Machine-learning estimates, not calculations

| Formula | Space group | Case | Method | Remark | Result |
|---|---|---|---|---|---|
| low quartz (SiO2) | - | tin on the silicon site next to interstitial beryllium | surrogate HSE06 | shallow levels aren't counted | (2+/+) thermodynamic transition level above the valence band edge 3.23 eV |
| cuprite (Cu2O) | - | nitrogen on the oxygen site next to interstitial potassium | surrogate HSE06 | - | association energy ((N_O–K_i)• formed from N_O× + K_i•, isolated defects minus complex) 0.21 eV |
| monoclinic HfO2 | P21/c | nitrogen on the oxygen site next to phosphorus on the oxygen site | ML-predicted HSE06 | shallow levels aren't counted | (0/2-) thermodynamic transition level below the conduction band edge 2.47 eV |
| antiferrodistortive SrTiO3 | - | arsenic on the titanium site next to lutetium on the strontium site | ML-predicted HSE06 | shallow levels aren't counted | (2+/0) thermodynamic transition level above the valence band edge 2.95 eV |
| β-Si3N4 | - | tin on the silicon site next to titanium on the silicon site | ML-estimated HSE06 | - | association energy ((Sn_Si–Ti_Si)× formed from Sn_Si× + Ti_Si×, isolated defects minus complex) -0.02 eV |
| alpha-SnO | P4/nmm | silicon on the tin site next to zinc on the tin site | ML-predicted HSE06 | - | association energy (E_F at the VBM, isolated defects minus complex) 0.18 eV |
| theta-Al2O3 | - | germanium on the aluminum site next to potassium on the aluminum site | surrogate HSE06 | - | association energy ((Ge_Al–K_Al)′′′ formed from Ge_Al′ + K_Al′′, isolated defects minus complex) -0.42 eV |
| zinc-blende GaP | F-43m | interstitial nitrogen (N_i) diffusion, q=+1 | estimated HSE06 | - | migration barrier 1.62 eV |